# Neural-network predictions for known or invented materials (not simulated directly)

[ML-r²SCAN] Ag3In on an InAlAs2(110) substrate: γ_int = 0.64 J m-2